Output of a DFT surrogate (not simulated directly).

Calculations on MgCuSbO4 (space group #74) with ML-r2SCAN yield an estimated band-gap energy of 0.00 eV. Calculations on VTiSe4 (vanadium titanium selenide) (space group #10) with ML-r2SCAN+rVV10 yield a G-modulus of 22.4 GPa. With ML-r2SCAN, we obtain for Sr2InTaO6 (strontium indium tantalum oxide) (space group #225) a hole effective mass of 1.78 m_e. Calculations on Co2CrTi3P6O24 (space group #146) with ML-r2SCAN+U yield an estimated band-gap energy of 0.52 eV. Calculations on Ir(111) on BaWO4(001) with ML-r2SCAN+rVV10 with HSE06 band edges yield an n-type SBH of 2.54 eV. With ML-r2SCAN+rVV10, we obtain for Fr2PdBr6 (space group Fm-3m) a CBM effective mass of 0.64 m_e. Calculations on amorphous Si61Al30Ti9 oxynitride with 10% N with ML-r2SCAN (remark: a learned potential made the glass) yield a ΔE_form of -2.76 eV/atom. With ML-r2SCAN, we obtain for AlZr4S8 (space group F-43m) a G-modulus of 32.7 GPa. Calculations on Si on Ga's site in CuGa2AsSe2 (space group I-4m2) with ML-r2SCAN with HSE06 band edges (remark: further charges may be stable) yield a (0/+) level relative to the valence band maximum of 0.88 eV. With ML-r2SCAN+rVV10, we obtain for Cd(10-10)/1L-MoSi2N4 a rigid work of separation of 0.32 J/m². Calculations on Mn2PtBr8 (manganese platinum bromide) (space group #12) with ML-r2SCAN+U+rVV10 yield a hole effective mass of 4.0 m_e. Calculations on H in an interstitial position in Pb2Ti3O8 (lead titanium oxide) (space group #12) with ML-DD-RSH-CAM (remark: further charges may be stable) yield a (-/0) level relative to the valence band maximum of 3.14 eV.